ML estimates for possibly hypothetical materials.

formula, functional, remark, n-type Schottky barrier height [eV]
"VPd₂/Si (111), with Te segregated at the interface", ML-r2SCAN with HSE06 band edges, this method failed a lab check, 0.43
ZrGe/diamond (110), ML-r2SCAN with HSE06 band edges, this method failed a lab check, 4.25
YB₁₂/O-terminated diamond (111), ML-r2SCAN with HSE06 band edges, this method failed a lab check, 3.03
IrSi/β-Ga₂O₃ (001), ML-r2SCAN with HSE06 band edges, this method failed a lab check, 0.49
ZrRh₃/Si (001), ML-r2SCAN with HSE06 band edges, this method failed a lab check, 0.54
CaGe₂/F-terminated diamond (001), ML-r2SCAN with HSE06 band edges, this method failed a lab check, 0.95
Y₃Ge₅/AlGaN₂ (10-10), ML-r2SCAN with HSE06 band edges, this method failed a lab check, 1.79
HfOs/F-terminated diamond (111), ML-r2SCAN with HSE06 band edges, this method failed a lab check, 0.86